Estimated by a model fitted to DFT

HfO2 (space group P21/c), Co migration by the interstitial mechanism, monoclinic, charge +1 by estimated HSE06 → migration barrier 2.98 eV
Si, migration of the Br(Si)–Vac(Si) pair, neutral by ML-predicted r2SCAN → migration barrier 1.52 eV
CaF2 (space group Fm-3m), interstitial Ga diffusion, fluorite-type, +1 charge state by ML-r2SCAN → migration barrier 1.17 eV
SiC (space group F-43m), migration of the S(C)–Vac(C) pair, 3C, +1 charge state by ML-r2SCAN → migration barrier 4.35 eV
InP, migration of the S(P)–Vac(P) pair, -2 charge state by ML-HSE06 → migration barrier 2.37 eV
CdTe, interstitial Ru diffusion, +3 charge state by ML-estimated r2SCAN → migration barrier 1.12 eV
Y3Al5O12 (space group Ia-3d), interstitial Cr diffusion, garnet, +1 charge state by ML-predicted HSE06 → migration barrier 0.79 eV
GeO2 (space group P42/mnm), interstitial I diffusion, rutile, +1 charge state by ML-predicted r2SCAN → migration barrier 0.85 eV
ZnS (space group F-43m), interstitial W diffusion, zinc-blende, +1 charge state by ML-HSE06 → migration barrier 0.87 eV
ZrN (space group Fm-3m), migration of the Pt(N)–Vac(N) pair, rock-salt by ML-estimated r2SCAN → migration barrier 3.9 eV
ZnSe, interstitial Cu diffusion, +2 charge state by ML-predicted HSE06 → migration barrier 0.44 eV
BeO (space group P63mc), F migration by the vacancy mechanism, wurtzite, on O's site, paired with a vacancy of O, charge -1 by ML-r2SCAN → migration barrier 5.23 eV
Ni (space group Fm-3m), Ca migration by the vacancy mechanism, fcc, on Ni's site, paired with a vacancy of Ni by ML-r2SCAN → migration barrier 1.56 eV
C (space group Fd-3m), Sb migration by the interstitial mechanism, diamond-cubic, charge -1 by ML-r2SCAN → migration barrier 5.8 eV
GaN, interstitial O diffusion, -2 charge state by ML-r2SCAN → migration barrier 2.09 eV
Ir, migration of the Nb(Ir)–Vac(Ir) pair by ML-estimated r2SCAN → migration barrier 2.43 eV
TaN (space group P-6m2), migration of the Fe(Ta)–Vac(Ta) pair, WC-type by ML-r2SCAN → migration barrier 2.98 eV
ordered Si0.5Ge0.5 (space group F-43m), interstitial Al diffusion, ordered zinc-blende, +3 charge state by ML-HSE06 → migration barrier 0.97 eV
GaP, migration of the Se(P)–Vac(P) pair, +2 charge state by ML-estimated HSE06 → migration barrier 2.83 eV
ZrSiO4 (space group I41/amd), interstitial Sb diffusion, zircon-type, +3 charge state by ML-predicted r2SCAN → migration barrier 1.63 eV
AlAs, interstitial Mo diffusion, +1 charge state by ML-HSE06 → migration barrier 1.5 eV
Y2O3 (space group Ia-3), interstitial Ti diffusion, bixbyite, neutral by estimated r2SCAN → migration barrier 1.74 eV
ZnO, interstitial Sn diffusion, neutral by ML-HSE06 → migration barrier 0.94 eV
GaSb (space group F-43m), Ni migration by the vacancy mechanism, zinc-blende, on Ga's site, paired with a vacancy of Ga, charge -1 by ML-predicted r2SCAN → migration barrier 1.39 eV
SnO2 (space group P42/mnm), interstitial Br diffusion, rutile, -1 charge state by surrogate r2SCAN → migration barrier 0.39 eV
GaAs (space group F-43m), I migration by the vacancy mechanism, zinc-blende, on As's site, paired with a vacancy of As, charge -2 by ML-predicted r2SCAN → migration barrier 3.13 eV
HfSiO4 (space group I41/amd), interstitial C diffusion, zircon-type, neutral by ML-HSE06 → migration barrier 1.74 eV
CoSi2 (space group Fm-3m), migration of the Sc(Si)–Vac(Si) pair, fluorite-type by ML-estimated r2SCAN → migration barrier 1.97 eV
TiO2 (space group P42/mnm), interstitial Au diffusion, rutile, +2 charge state by ML-estimated HSE06 → migration barrier 0.78 eV
NiSi2 (space group Fm-3m), migration of the Ag(Si)–Vac(Si) pair, fluorite-type by ML-estimated r2SCAN → migration barrier 1.82 eV
MgO, interstitial Na diffusion, +1 charge state by ML-predicted r2SCAN → migration barrier 1.18 eV
Si3N4 (space group P63/m), interstitial S diffusion, β-phase, +1 charge state by ML-predicted r2SCAN → migration barrier 0.65 eV